BaZn2Ga3AgSe8 [No. 1], neutral Se-site vacancy (V_{Se}), Se-rich conditions
functional: ML-r2SCAN meta-GGA
formation energy E_f: 2.28 eV

CuCd3InS5 [C2], neutral Cu vacancy, Cu-rich
functional: ML-r2SCAN meta-GGA
formation energy E_f: 0.92 eV

intermetallic Li5In2 [No. 166], neutral Li-site vacancy (V_{Li}), Li-rich conditions
functional: ML-r2SCAN meta-GGA
formation energy E_f: 0.77 eV

SbAs [No. 160], neutral As-site vacancy (V_{As}), As-rich conditions
functional: ML-r²SCAN+rVV10
formation energy E_f: 1.39 eV

BaSrCu2O4 [P4/mmm], neutral Ba vacancy, Ba-rich
functional: ML-r2SCAN meta-GGA
formation energy E_f: 7.43 eV

Ba2NiPtO6 (barium nickel platinum oxide) [No. 166], neutral Pt-site vacancy (V_{Pt}), Pt-rich conditions
functional: ML-r²SCAN+U
formation energy E_f: 4.66 eV

Ba3Ca2Si2N6 [No. 15], neutral Ca-site vacancy (V_{Ca}), Ca-rich conditions
functional: ML-r2SCAN meta-GGA
formation energy E_f: 5.12 eV

Ti4N (titanium nitride) [No. 10], neutral N-site vacancy (V_{N}), N-rich conditions
functional: ML-r2SCAN meta-GGA
formation energy E_f: 4.52 eV

Sn2GeO6 [No. 18], neutral Ge-site vacancy (V_{Ge}), Ge-rich conditions
functional: ML-r2SCAN meta-GGA
formation energy E_f: 11.44 eV

V2Pt3Se8 (vanadium platinum selenide) [No. 55], neutral Se-site vacancy (v_{Se}), Se-rich conditions
functional: ML-r²SCAN+rVV10
formation energy E_f: 2.30 eV

PtAu3H [P3m1], neutral Au vacancy, Au-rich
functional: ML-r2SCAN meta-GGA
formation energy E_f: 0.24 eV

LiBe4P3 (lithium beryllium phosphide) [No. 8], neutral Li-site vacancy (V_{Li}), Li-rich conditions
functional: ML-r2SCAN meta-GGA
formation energy E_f: 1.67 eV

intermetallic SrNi4V2 [No. 140], neutral Sr-site vacancy (v_{Sr}), Sr-rich conditions
functional: ML-r2SCAN meta-GGA
formation energy E_f: 2.29 eV

K2Zn2SbAs [No. 187], neutral Zn-site vacancy (V_{Zn}), Zn-rich conditions
functional: ML-r²SCAN+rVV10
formation energy E_f: 1.32 eV

Sc4Ga2N (scandium gallium nitride) [No. 139], neutral Sc-site vacancy (V_{Sc}), Sc-rich conditions
functional: ML-r2SCAN meta-GGA
formation energy E_f: 2.38 eV

YRh7 [Fm-3m], neutral Rh vacancy, Rh-rich
functional: ML-r2SCAN meta-GGA
formation energy E_f: 1.39 eV

CsNdCuTe3 (cesium neodymium copper telluride) [No. 63], neutral Cu-site vacancy (V_{Cu}), Cu-rich conditions
functional: ML-r2SCAN meta-GGA
formation energy E_f: 1.00 eV

Mg2TeSe [P42], neutral Mg vacancy, Mg-rich
functional: ML-r²SCAN+rVV10
formation energy E_f: 4.45 eV

intermetallic MnCuBe2 [No. 225], neutral Mn-site vacancy (V_{Mn}), Mn-rich conditions
functional: ML-r2SCAN meta-GGA
formation energy E_f: 1.45 eV

Cu2HgS3 (copper mercury sulfide) [No. 9], neutral S-site vacancy (V_{S}), S-rich conditions
functional: ML-r²SCAN+rVV10
formation energy E_f: 0.92 eV

Zn4O3S [No. 121], neutral O-site vacancy (V_{O}), O-rich conditions
functional: ML-r2SCAN meta-GGA
formation energy E_f: 4.09 eV

intermetallic YRhAl2 [No. 63], neutral Y-site vacancy (V_{Y}), Y-rich conditions
functional: ML-r2SCAN meta-GGA
formation energy E_f: 3.60 eV

Nb2V3Ge10 [Pnma], neutral Ge vacancy, Ge-rich
functional: ML-r2SCAN meta-GGA
formation energy E_f: 1.01 eV

OAuSn [No. 186], neutral O-site vacancy (V_{O}), O-rich conditions
functional: ML-r2SCAN meta-GGA
formation energy E_f: 2.48 eV

Ga2AlN3 (gallium aluminum nitride) [No. 9], neutral N-site vacancy (V_{N}), N-rich conditions
functional: ML-r²SCAN+rVV10
formation energy E_f: 4.59 eV

KAgSc2O4 [P-3m1], neutral O vacancy, O-rich
functional: ML-r2SCAN meta-GGA
formation energy E_f: 4.99 eV

YB2Ga [No. 55], neutral Y-site vacancy (V_{Y}), Y-rich conditions
functional: ML-r2SCAN meta-GGA
formation energy E_f: 3.73 eV

MgHfZr4N6 (magnesium hafnium zirconium nitride) [No. 164], neutral N-site vacancy (V_{N}), N-rich conditions
functional: ML-r2SCAN meta-GGA
formation energy E_f: 3.72 eV

CaSiN2 [Pna21], neutral Ca vacancy, Ca-rich
functional: ML-r2SCAN meta-GGA
formation energy E_f: 6.24 eV

Be10In5Ag5Te12Se8 [P-43n], neutral Be vacancy, Be-rich
functional: ML-r²SCAN+rVV10
formation energy E_f: 1.95 eV

Sr2Te6Pb [No. 4], neutral Sr-site vacancy (V_{Sr}), Sr-rich conditions
functional: ML-r²SCAN+rVV10
formation energy E_f: 5.06 eV

Ca3SnO4 (calcium tin oxide) [No. 2], neutral Ca-site vacancy (V_{Ca}), Ca-rich conditions
functional: ML-r2SCAN meta-GGA
formation energy E_f: 5.14 eV